crystal	symmetry	functional	elastic constant (C66) [GPa]
Ca5SiO4Cl6	C2/c	ML-r2SCAN+rVV10	21.5
tetragonal titanium zirconium germanide Ti2ZrGe	P4/mmm	ML-r²SCAN	91.0
monoclinic Sn4As3Se	C2/m	ML-r²SCAN	31.8
tetragonal Zr-Cu-Al compound Zr4CuAl	P4/mcc	ML-r²SCAN	26.0
tetragonal zinc indium aluminum telluride ZnInAlTe4	I-4	ML-r2SCAN+rVV10	26.3
monoclinic hafnium lithium silicide Hf2LiSi2	C2/m	ML-r²SCAN	98.1
tetragonal Sc-Rh-Pd compound Sc4Rh5Pd	P4/mmm	ML-r²SCAN	68.8
Ca2LaGe4	Immm	ML-r²SCAN	47.0
monoclinic SbCrS4	P2/m	ML-r²SCAN	45.8
InSi2MoAsN	Cmmm	ML-r2SCAN+rVV10	67.5
Sc2CoNiIr2Al2	P4/mmm	ML-r²SCAN	65.8
orthorhombic Li6CoSn2Br4F8	Fmm2	ML-r2SCAN+U	17.3
tetragonal scandium rhodium aluminum silicide Sc2Rh3AlSi4	P-4m2	ML-r²SCAN	48.3
orthorhombic cesium strontium vanadium oxide CsSrVO4	P212121	ML-r²SCAN	26.8
tetragonal Hg2OF2	I41/amd	ML-r²SCAN	11.0
tetragonal SbCuCo3	I4mm	ML-r²SCAN	51.6
tetragonal SrPdGe2Au	I4mm	ML-r²SCAN	23.3
Ba10Zn2InCN2	Pmmm	ML-r2SCAN+rVV10	11.1
Ca3Mg3Al7ZnGa6	P1	ML-r²SCAN	35.9
monoclinic Y6NTe3S2	C2/m	ML-r2SCAN+rVV10	51.1
monoclinic Pd-Hf compound Pd7Hf3	C2/m	ML-r²SCAN	82.2
HfMg2V15Ga4Cu2	I4/mmm	ML-r²SCAN	65.2
orthorhombic scandium ruthenium silicide Sc3Ru2Si3	Cmcm	ML-r²SCAN	96.8
NiVTe4	C2/m	ML-r2SCAN+rVV10	12.7
tetragonal La-Pt-In compound LaPt2In2	I4/mmm	ML-r²SCAN	21.3
Ba2Ag2In3	C2/m	ML-r²SCAN	14.1
monoclinic titanium nickel arsenide Ti3Ni4As4	Pm	ML-r²SCAN	77.6
monoclinic yttrium copper tin sulfide YCu2SnS4	P2/m	ML-r²SCAN	27.8
HfZr2CoCu2Al3	Amm2	ML-r²SCAN	105.5
ScRhIrGa	Pmmm	ML-r²SCAN	104.6
orthorhombic chromium vanadium germanide CrVGe	Pnma	ML-r²SCAN	106.0
Y2ZrAlN	P4/mmm	ML-r²SCAN	64.6